Provenance: each value below was estimated by a machine-learned model emulating the named method, and none was calculated or measured. Some random noise has been added.

In the case of the Co_W substitutional defect next to an extra Pd atom on the monolayer in tungsten disulfide monolayer, the pair binding energy (neutral charge states, negative if unbound) from surrogate HSE06 is about 2.47 eV.
Here the interface segregation energy for Mg on the Si sublattice located at the silicon(111)/Zr$_{5}$Ge$_{3}$ boundary (remark: an idealized interface) is given by surrogate r²SCAN as -2.21 eV.
If surrogate HSE06 is used for the complex formed when an interstitial Au atom joins a complex of one vacancy and one Ga on adjoining lattice sites in diamond cubic Si (Fd3̄m), the resulting interstitial detachment energy (cost of moving the added interstitial far from the cluster, all species neutral) is about 5.7 eV.
The surrogate HSE06 binding energy of the complex for neutral defects (isolated defects minus complex) for a Sc interstitial defect next to an In-on-Ti substitution in anatase (titania) is 3.53 eV.
The predicted interfacial work of separation for niobium(110) on Zr-terminated orthorhombic perovskite-structured calcium zirconate (010) with P at a dose of 7.8e14 cm^-2 trapped beneath the film (remark: not checked against measurements), using surrogate r²SCAN, is about 0.4 J m⁻².
According to surrogate HSE06, the complex binding energy (sum of the two neutral formation energies minus that of the neutral pair) for tungsten diselenide monolayer containing Au occupying one W site and a single Ti atom replacing W as nearest neighbours equals 1.1 eV.
In the surrogate r²SCAN description of an interface between Ir$_{2}$Si (Co2Si type) and silicon(111) containing an extra Pt atom between lattice sites (remark: an idealized interface), the interface segregation energy is -1.9 eV.
